Estimates, from a fitted model

Columns: ML-estimated Young's modulus [GPa]; ML-estimated volume per atom [Å³]; ML-estimated Debye temperature [kelvin]; ML-estimated highest phonon frequency [cm⁻¹]
Ti₀.₉₇In₀.₀₃ 119 17.67 400 240
Ti₀.₈₉Hf₀.₁₁B₂ 563 8.75 1100 890
GaN3 (Pm-3n) 93 12.73 440 1800
Ti0.54Ta0.38Nb0.0048V0.0752C 503 10.58 710 730
B₅.₄Ni₂₁Si₀.₆Yb₁.₈₆ 229 10.43 420 580
YbMn₂ 97 18.07 260 240
V4Zn2Sb2Se2O11 68 15.25 290 830
SrCo₂C₂ 154 13.67 420 940
Ta₀.₃V₀.₇C 484 9.82 780 730
Nb₀.₆V₀.₄N 449 9.93 630 610
Ni0.3Co0.7C0.98 250 8.68 550 1000
Yb₄Mn₂Cd₀.₇₇₆Au₀.₁₉₄Si₄ (C2/m, #12) 119 19.67 270 360
Ta₀.₁₀₈₉Ti₀.₆₅Nb₀.₀₀₁₁V₀.₂₄C 472 10.19 810 720
Ta₀.₂Fe₀.₈ 246 12.75 380 340
Ti₀.₁V₀.₉C 459 9.40 920 730
Nb0.54Fe0.3In0.1504Tl0.0096 198 16.15 350 290
Ti₂SnB₀.₈₇N₀.₁₃ 198 15.13 460 690
BaLaSeO 76 25.5 210 390
SrCaTe₂ 58 34.2 220 170
Ni₂.₈₄Cu₀.₂Al₀.₈₈Ta₀.₀₈ (Pm3̄m, #221) 216 11.52 470 350
ZnH6Br2O3 24.5 13.06 240 3100
Ba₀.₄₂Ni₄Sb₅.₈Sn₆.₂ 114 22.7 270 210
sodium hexafluorostannate(IV) (Na₂SnF₆) 41.8 14.23 310 600
Mn₂V₀.₅Mo₀.₅Ga (Fm3̄m, #225) 197 13.71 420 290